# Surrogate-model predictions (not calculations)

We ran ML-r2SCAN on a learned potential's paths on vacancy-mediated fluorine self-diffusion in Cs2VOF5 (I4mm) (ion charge: -1, path: the easiest) and found that its E_mig is 0.3 eV.
We ran ML-DFT-r2SCAN on ZnO (0001) covered by VPt3 and found that its interfacial energy is 1.0 J/m².
We ran ML-DFT-r2SCAN on the (B_Ge + Ge_B) defect complex in Ba3Ge2B6O16 (P-1) (charge: 0) and found that its E_f (close antisite pair) is 0.9 eV.
We ran ML-DFT-r2SCAN on Ag4CrSn3Te8 (R-3m) and found that its estimated electronic band gap is 0.0 eV.
We ran ML-RPBE on the TaRh6Au5 (100) surface (Cmmm) and found that its carbon adsorption energy calculated with the RPBE functional is 2.4 eV.
When non-crystalline Si29.2Y6O59.6N5.2 is calculated with an ML model of a learned potential, the density is 2.8 g/cc.
We ran ML-r2SCAN+rVV10 on a Bi (0001)/TeO2 (101) stack (remark: this method failed a lab check) and found that its W_sep is 0.3 J/m².
We ran ML-PBEsol + spin-orbit coupling on Mg8Tc7W (P2_1) and found that its resistivity ρ at 300 K is 78 μΩ cm.